Estimated by a model fitted to DFT

At the surrogate r2SCAN level, N(i)(+3) in HfO2 (monoclinic) shows a hopping barrier for long-range diffusion of 1.88 eV.
According to ML-HSE06, the V_Hf defect and substitutional Al on the Hf site side by side in HfZrO4 (Pc) (an ordered alloy) has a binding energy with pair and constituents neutral of 1.15 eV.
At the ML-predicted HSE06 level, fluorine hopping via vacancies in TiO2 (I41/amd) (anatase, on O's site, paired with a vacancy of O, charge +1) shows a migration barrier of 2.38 eV.
At the ML-estimated HSE06 level, interstitial Zn beside Sc in place of one Zn atom in InGaZnO4 (P2/m) (an ordered alloy) shows a binding energy (positive if they attract) (between neutral defects) of 0.34 eV.
According to ML-estimated HSE06, a complex of Ta at an Al site and a V_Al vacancy in wurtzite AlN (remark: shallow levels aren't counted) has a location of ε(+2/+1) above the valence band edge of 0.61 eV.
At the estimated HSE06 level, Cl on P's site next to Cl on P's site in zinc-blende InP (F-43m) shows a binding energy when E_F lies at the conduction band's bottom of 0.51 eV.
At the estimated HSE06 level, Ag on Y's site next to Hf on Y's site in cubic Y2O3 (Ia-3) (remark: shallow levels aren't counted) shows a -1/-2 charge-state transition energy above the VBM of 5.59 eV.
At the ML-predicted HSE06 level, C on As's site next to interstitial Fe in zinc-blende GaAs (F-43m) shows a pair binding energy (C_As(-1) + Fe_i(0) → C_As–Fe_i(-1)) of 0.15 eV.
At the ML-HSE06 level, substitutional Nb on the Al sublattice next to Re replacing an Al atom in θ-Al2O3 shows a charge-conserving binding energy for Nb_Al(+2) + Re_Al(+1) → Nb_Al–Re_Al(+3) of -0.84 eV.
At the surrogate HSE06 level, N on O's site next to Sb on Mg's site in MgO (Fm-3m) (remark: shallow levels aren't counted) shows a distance of the +2/+1 level below the conduction band of 2.92 eV.
At the ML-HSE06 level, La on Zr's site next to interstitial O in monoclinic ZrO2 shows a binding energy (attraction positive) for La_Zr(-1) + O_i(0) → La_Zr–O_i(-1) of 0.49 eV.
At the ML-predicted HSE06 level, the first-neighbour pair formed by Ta substituting for Ga and the O vacancy in β-Ga2O3 shows a binding energy (positive if they attract) (between neutral defects) of 0.17 eV.
According to estimated HSE06, migration of interstitial Ga in ZnTe (F-43m) (zinc-blende, charge 0) has a rate-limiting migration barrier of 0.95 eV.
At the ML-predicted HSE06 level, the Ag_Si-Ag_Si complex in diamond cubic Si (Fd-3m) (remark: shallow levels aren't counted) shows a E(0/-1) − E_VBM of 0.68 eV.
According to estimated HSE06, the Hf_In-Fe_i complex in bixbyite In2O3 has a neutral complex dissociation energy of 0.01 eV.
According to estimated HSE06, a Ge_Si substitution next to a Sr_Si substitution in low quartz (SiO2) (remark: shallow levels aren't counted) has a +1/0 level relative to the VBM of 1.25 eV.
At the ML-r2SCAN level, Zr interstitial carrying total charge +1 in zinc-blende CdTe shows a migration enthalpy of 1.19 eV.
At the estimated HSE06 level, a nearest-neighbor pair of Si replacing a Zn atom and a C_O substitution in B4 ZnO (remark: shallow levels aren't counted) shows a location of ε(+2/+1) above the valence band edge of 0.61 eV.
At the ML-predicted HSE06 level, a nearest-neighbor pair of an O_i interstitial and a Be_i interstitial in beta-Si3N4 (P63/m) (remark: shallow levels aren't counted) shows a distance of the 0/-2 level below the conduction band of 0.92 eV.
According to surrogate r2SCAN, Bi substituting Si and migrating via a Si vacancy in the 0 charge state in SiC (P63mc) (4H) has a migration barrier of 5.28 eV.
According to ML-predicted HSE06, a complex of zinc at a calcium site and interstitial beryllium in CaF2 (Fm-3m) (remark: shallow levels aren't counted) has a +2/0 level relative to the VBM of 6.14 eV.
At the ML-HSE06 level, a nearest-neighbor pair of an extra, interstitial H atom and a F_i interstitial in h-BN (P63/mmc) shows a binding energy (positive if they attract) (F_i(-1) + H_i(-1) → F_i–H_i(-2)) of -0.57 eV.
According to ML-predicted HSE06, the first-neighbour pair formed by Y occupying one Si site and Zr substituting for Si in zircon-type HfSiO4 (remark: shallow levels aren't counted) has an energy of the 0/-1 transition above the valence band top of 1.22 eV.
According to surrogate HSE06, Ba occupying one Ge site immediately neighbouring one O atom in place of a host Ge atom in hexagonal GeO2 (remark: shallow levels aren't counted) has a transition level above valence band (+2/+1) of 1.05 eV.